Machine-learning estimates, not calculations

HoHg(111) (Pm-3m) on top of YB6(111) (Pm-3m)
functional: surrogate r²SCAN+rVV10
work of separation W_sep: 2 J/m²

Ir2Si(001) (Pnma) on top of CuGaS2(101) (I-42d)
functional: surrogate r²SCAN+rVV10
remark: this method failed a lab check: work of separation
work of separation W_sep: 1.7 J/m²

ScSe(100) (Fm-3m) on top of Nb2Se(001) (C2/m)
functional: surrogate r²SCAN+rVV10
work of separation W_sep: 0.9 J/m²

Ti2N(110) (P42/mnm) on top of BaSnF6(11-20) (R-3)
functional: surrogate r²SCAN+rVV10
remark: this method failed a lab check: work of separation
work of separation W_sep: 3.1 J/m²

Ag3Sn(100) (Pmmn) on top of YZn(110) (Pm-3m)
functional: surrogate r²SCAN+rVV10
work of separation W_sep: 2.1 J/m²

BaPd(010) (Cmcm) on top of BeF2(10-11) (P3121)
functional: surrogate r²SCAN+rVV10
remark: this method failed a lab check: work of separation
work of separation W_sep: 0.9 J/m²

SrMg(110) (Pm-3m) on top of Mo3Si(100) (Pm-3n)
functional: surrogate r²SCAN+rVV10
work of separation W_sep: 2.2 J/m²

CoGa(110) (Pm-3m) on top of Ta3Al2C(110) (P4132)
functional: surrogate r²SCAN+rVV10
work of separation W_sep: 3.7 J/m²

Ag(100) (Fm-3m) on top of LaAsTe(100) (Pnma)
functional: surrogate r²SCAN+rVV10
remark: this method failed a lab check: work of separation
work of separation W_sep: 0.8 J/m²

Na(111) (Im-3m) on top of DyH2(110) (Fm-3m)
functional: surrogate r²SCAN+rVV10
work of separation W_sep: 0.7 J/m²

Al(001)–Ni2Si(210) interface
functional: surrogate r²SCAN+rVV10
remark: this method has passed no lab check, and failed one on pairs that react
work of separation W_sep: 3.2 J/m²

TaGe2(0001) (P6222) on top of SrMg(100) (Pm-3m)
functional: surrogate r²SCAN+rVV10
work of separation W_sep: 2 J/m²

Pm-3n V3Si(110) on Fm-3m NaI(110)
functional: surrogate r²SCAN+rVV10
remark: this method failed a lab check: work of separation
work of separation W_sep: 1 J/m²

Ti5Si3(10-10) (P63/mcm) on top of LaAlO3(01-12) (R-3c)
functional: surrogate r²SCAN+rVV10
remark: this method failed a lab check: work of separation
work of separation W_sep: 2 J/m²

ZrB2(10-11) (P6/mmm) on top of CuAl(11-2) (C2/m)
functional: surrogate r²SCAN+rVV10
work of separation W_sep: 3.1 J/m²

YNi2(111) (Fd-3m) on top of Zr2Ni(110) (I4/mcm)
functional: surrogate r²SCAN+rVV10
work of separation W_sep: 4.2 J/m²